{"compound": "ZrIr3/Ge (111) interface", "method": "ML-r2SCAN with HSE06 band edges", "remark": "this method failed a lab check", "electron injection barrier [eV]": 0.58}
{"compound": "TaSnGaS5", "space_group": "Pma2", "method": "ML-HSE06", "predicted band gap E_g [eV]": 0.56}
{"compound": "amorphous Ti0.6Hf0.4Se2 on Ge", "method": "ML-r2SCAN with hybrid band edges", "remark": "a learned potential made the glass; this method failed a lab check", "CBO (Ti0.6Hf0.4Se2 relative to Ge) [eV]": 1.26}
{"compound": "glassy HfBP (atomic ratio Hf:B:P = 47:39:14)", "method": "ML-r2SCAN", "remark": "a learned potential made the glass", "ΔE_f [eV per atom]": -0.66}
{"compound": "ZnY2BaO5 (011) surface", "space_group": "Pnma", "system": "from the bulk band edges", "method": "ML-r2SCAN", "valence band maximum below the vacuum level [eV]": 4.46}
{"compound": "Cs2SnCl6 (110) [Fm-3m]/SiO2 (100) [P41212] interface", "method": "ML-r2SCAN+rVV10 with HSE06 band edges", "ΔE_v (Cs2SnCl6 relative to SiO2) [eV]": 1.17}
{"compound": "ordered K0.4Rb0.6In0.4Ga0.6PbS4", "space_group": "P21/c", "method": "ML-r2SCAN+rVV10", "bulk modulus B_0 [GPa]": 26.6}
{"compound": "IrCoAgO6", "space_group": "P-31c", "method": "ML-r2SCAN+U", "shear elastic modulus [GPa]": 46.2}
{"compound": "C6H12ClNO2", "space_group": "P-1", "method": "ML-r2SCAN+U", "shear elastic modulus [GPa]": 5.9}
{"compound": "BaPbZn2F8", "space_group": "I-4", "method": "ML-r2SCAN", "r2SCAN electronic dielectric constant": 2.59}
{"compound": "VCr2B2Mo", "space_group": "C2/m", "method": "ML-PBEsol", "E_form [eV per atom]": -0.48}
{"compound": "CdRbP3O9", "space_group": "P-6c2", "method": "ML-r2SCAN", "hole effective mass [m0]": 4.2}
{"compound": "Hg2LaNaH8", "space_group": "P-3", "method": "ML-r2SCAN", "CBM effective mass [m0]": 0.77}
{"compound": "interface of AlAs0.8125Sb0.1875 with In0.1875Al0.8125As0.6875Sb0.3125 on GaSb(001)", "method": "ML-HSE06+SOC", "remark": "this method failed a lab check", "ΔE_v (AlAs0.8125Sb0.1875 relative to In0.1875Al0.8125As0.6875Sb0.3125) [eV]": -0.08}
{"compound": "B12H13ClO2", "space_group": "C2", "method": "ML-r2SCAN+rVV10", "CBM effective mass [m0]": 4.5}
{"compound": "single-layer MoSSe (S side down) in contact with Td-MoTe2", "method": "ML-r2SCAN+rVV10", "unrelaxed W_sep [J/m2]": 0.28}